A fitted model's guesses for materials that may not exist (not simulated directly):

La3YSb4 (P3m1) by ML-r2SCAN+rVV10 => compression modulus 58 GPa
RbCuCl3 (C2/c) by ML-r2SCAN+U+rVV10 => predicted bandgap 1.43 eV
monoclinic BiScS3 (P21/m) by ML-DFT (r2SCAN) => total (electronic + ionic) dielectric constant 28.6
Cr3Co2Te2Se2 (Cmme) by ML-DFT (r2SCAN) => compression modulus 28.9 GPa
cubic TaAg3Po4 (P-43m), H_{i} by an ML model of the study of a defect (r2SCAN+rVV10, against HSE06's band edges) (remark: further charges may be stable) => formation energy of the defect with the Fermi level at mid-gap, under growth conditions that favour it 1.39 eV
Ru(0001) on SiC(10−10) (4H structure) by ML-r2SCAN+rVV10 (remark: this method failed a lab check) => work of separation (WoS) 3.65 J/m²
monoclinic LiGaSi2Se6 (Cc) by ML-HSEsol => predicted bandgap 3.02 eV
amorphous Sn68Ga20Al12 oxide by ML-r2SCAN+rVV10 (remark: a learned potential made the glass) => energy of formation ΔEf -1.93 eV atom⁻¹
ZrZn2 on Ge(001) by ML-r2SCAN with HSE06 band edges (remark: this method failed a lab check) => electron injection barrier 0.42 eV
NiSnF6 (R-3) by ML-r2SCAN+U and HSE06 => total (electronic + ionic) dielectric constant 4.86
orthorhombic LaEuVPO8 (112) (Cmcm) by ML-DFT (r2SCAN) => ionisation energy 6.80 eV
monoclinic C2ScVO6 (P21/c) by ML-r2SCAN+U (remark: without LO-TO splitting) => top zone-centre optical mode 1511 cm⁻¹
SrSnP (P4/nmm) by ML-PBEsol + SOC => electrical resistivity at 300 K 40.7 μΩ-cm
monoclinic PdSi15C16 (Cm) by ML-r2SCAN, without spin-orbit coupling, over all directions => CBM effective mass 0.74 m_e
orthorhombic CsK2V3Bi6O18 (Imm2) by ML-r2SCAN+rVV10 => effective mass of holes 3.7 m_e
film of cubic Ge(100) on tetragonal MgF2(101) by ML-r2SCAN+rVV10 with HSE06 band edges => valence band lineup (Ge measured from MgF2) 6.31 eV
rhombohedral Ca2PI(10-11) covered by rhombohedral Y2C(0001) by ML-r2SCAN+rVV10 (remark: this method failed a lab check) => work of interfacial separation 0.88 J/m²
LiAl5S8 (Fmmm) by ML-hybrid DFT (HSE06) => clamped-ion dielectric permittivity ε(∞) 5.57
tetragonal ZrTa2VHg4C5 (P4/mmm) by ML-r2SCAN+rVV10 => predicted bandgap 0.00 eV
Te18.1Nb13.1O68.8 glass by ML-r2SCAN+rVV10 (remark: a learned potential made the glass) => Young's modulus 56 GPa
hexagonal SrSnGe (P63/mmc) by ML-DFT (r2SCAN) => Drude plasma frequency 1.46 eV
Zn5Te4Se (Imm2) by ML-DFT (r2SCAN) => clamped-ion dielectric permittivity ε(∞) 7.52
hexagonal LiBeN (P63/mmc) by ML-DFT (r2SCAN) => compression modulus 133 GPa
orthorhombic NiYCuO3 (Cmcm) by ML-DFT (r2SCAN) => predicted bandgap 1.19 eV
bilayer Bi4S3Se3 by ML-r2SCAN+rVV10 (remark: this method failed a lab check) => interlayer separation energy 0.286 J/m²
tetragonal ordered Mg0.5Hg0.5Se (P-4m2), Cu_{Mg} by ML-hybrid DFT (HSE06) (remark: further charges may be stable) => donor level (+/0) above Ev 0.09 eV
cubic Cu2O(111) covered by tetragonal AgTaF6(001) by ML-r2SCAN+rVV10 (remark: this method failed a lab check) => work of interfacial separation 0.83 J/m²
amorphous In0.7Ta0.3O1.54N0.17 on 4H-SiC by ML-r2SCAN with hybrid band edges (remark: a learned potential made the glass; this method failed a lab check) => electron tunneling barrier -1.50 eV
Y6AgGe2 (P-62m) by ML-DFT (r2SCAN) => formation energy per atom -0.56 eV atom⁻¹
monoclinic PbN2I2 (C2/m) by ML-DD-RSH-CAM with spin-orbit coupling => predicted bandgap 3.76 eV
Mg6PdAu2 (P-3m1), (11-20) surface by an ML model of the study of adsorption in HSE06+D4 (starting from r2SCAN's structures) => hydrogen adsorption energy E_ads at the HSE06-D4 level -0.36 eV
Li2TaN2F (Pmmn) by ML-DFT (r2SCAN) (remark: without LO-TO splitting) => top zone-centre optical mode 838 cm⁻¹